A fitted model's guesses for known or invented materials

- Gd2MgPtO6 (space group P2_1/c, No. 14): ML-r²SCAN (remark: without LO-TO splitting) highest Γ-point phonon frequency 659 1/cm
- RuAsSn (space group P2_1/c, No. 14): ML-r²SCAN (remark: without LO-TO splitting) highest Γ-point phonon frequency 271 1/cm